crystal, symmetry, functional, total (electronic + ionic) dielectric constant
CsF5Zr, No. 2, ML-PBE0, 8.1
Li2O4TiZn, No. 13, "ML-r2SCAN+U, with HSE06's ε∞", 34.7
Ag6Cd2P26SiSn, No. 156, ML-r2SCANh, 12.8
BaCa2O3, P1, "ML-r2SCAN+U, with HSE06's ε∞", 20.1
wurtzite-stannite Cu2MnS4Si, -, ML-r2SCAN and r2SCAN+rVV10, 8.7
SrPd2O5, Pnma, ML-r2SCANh, 11.0
Ag5Cl2N, No. 166, ML-DFT-r2SCAN, 11.6
BeHf2O5, No. 63, ML-DFT-HSE06, 12.8
sodium iron double tungstate, No. 13, ML-r2SCAN+U and HSE06, 16.0
Sr2MgMoO6, I4/m, ML-DFT-HSE06, 23.8
yttrium oxynitrate, No. 54, ML-r2SCAN and r2SCAN+rVV10, 9.0
Br4KTl, No. 19, ML-r2SCAN and r2SCAN+rVV10, 7.6
Si2B7P7, R3m, ML-DFT-r2SCAN, 9.5
NbO4Ta, No. 88, ML-DFT-HSE06, 28.7
C6H6N2O, No. 14, ML-DFT-r2SCAN, 4.15
NiBi2O4, C2/c, ML-r2SCANh, 24.3
BaRaGa4O8, P63, ML-DFT-HSE06, 12.0
BaCl12F12In6Mg3V2, No. 5, ML-r2SCAN and r2SCAN+rVV10, 19.7
BaMo2O9Ra2, No. 13, ML-r2SCAN+U, 17.5
Ba3Cl3F6In, No. 176, ML-r2SCAN+rVV10 and HSE06, 8.7
CFNiO3Rb, No. 187, ML-DFT-r2SCAN, 5.93
K3S2TaTe2, No. 217, ML-r2SCAN and r2SCAN+rVV10, 6.8
MgO16Sr4V4Zn, No. 164, ML-DFT-r2SCAN, 15.7
PtGeO4, I41md, ML-DFT-r2SCAN, 12.8